Properties predicted by machine learning for known or invented materials (not first-principles results):

When the (121) surface plane of Zr3Co4Si4 (Immm) is calculated with ML-RPBE, the DFT (RPBE) adsorption energy for H* is -0.8 eV.

When the (101) surface plane of ScPtSi (Pnma) is calculated with ML-RPBE, the DFT (RPBE) adsorption energy for O* is -1.6 eV.

We ran an ML model of the study of adsorption in HSE06 (starting from r2SCAN's structures) on the (110) surface plane of BaCu2Si4Pd3 (Cmmm) and found that its ΔE_H* (HSE06) is -0.5 eV.

When the (10-11) surface plane of Sr2LaAu2 (R-3) is calculated with ML-r2SCAN, the r²SCAN ΔE_ads(H) is -0.8 eV.

When the (01-15) surface of AlHf6N4 (R-3m) is calculated with ML-r2SCAN, the adsorption energy of OOH calculated with the r²SCAN functional is 1.3 eV.

We ran an ML model of the study of adsorption in HSE06+D4 (starting from r2SCAN's structures) on the (100) surface plane of ScBi (Fm-3m) and found that its NH3 adsorption energy (HSE06+D4) is -0.9 eV.

We ran ML-RPBE on the (0001) surface plane of ordered Hf0.5Zr0.5C (R-3m) and found that its DFT (RPBE) adsorption energy for C* is 1.9 eV.

When the (311) surface plane of Ti2VRh5B2 (P4/mbm) is calculated with ML-RPBE, the DFT (RPBE) adsorption energy for S* is -2.5 eV.

We ran ML-RPBE on the (010) surface plane of Ni6Ag3Sb (Pmc21) and found that its DFT (RPBE) adsorption energy for S* is -1.0 eV.

When the (01-18) surface of UHfZr2C4 (R3m) is calculated with ML-r2SCAN, the r²SCAN ΔE_ads(H) is -0.6 eV.

When the (11-22) surface of Sc5Si3N (P63/mcm) is calculated with ML-RPBE, the DFT (RPBE) adsorption energy for O* is -2.8 eV.

When the (11-23) surface plane of U3Ta3TeSe2 (R3m) is calculated with an ML model of the study of adsorption in HSE06 (starting from r2SCAN+rVV10's structures), the ΔE_S* (HSE06) is -3.0 eV.